# Surrogate-model predictions for materials that may not exist (not first-principles results)

ML-r2SCAN gives the (210) surface of Ba3SrPd (Pm-3m) a surface formation energy of 0.39 J/m^2.

ML-r2SCAN predicts that a (100) slab of orthorhombic Si4 V5 (Pnma) has a surface formation energy of 2.19 J/m^2.

ML-r2SCAN predicts that the (-111) surface of Tl2Hf2O5 (P-1) has a surface formation energy of 0.41 J/m^2.

ML-r2SCAN gives a (100) slab of orthorhombic Cr1 Ga1 Si1 (Fdd2) a surface formation energy of 1.45 J/m^2.

ML-r2SCAN+rVV10 predicts that the (01-12) surface of Ga2O3 (R-3c) has a surface formation energy of 1.71 J/m^2.

ML-r2SCAN predicts that a (100) slab of monoclinic Cd1 Cu1 Se1 (C2/m) has a surface formation energy of 0.23 J/m^2.

ML-r2SCAN gives a (110) slab of tetragonal Dy1 Li3 Pd8 Sn4 (P4/mmm) a surface formation energy of 0.94 J/m^2.

ML-r2SCAN gives the (010) surface of Li3MgCu (Cmcm) a surface formation energy of 0.55 J/m^2.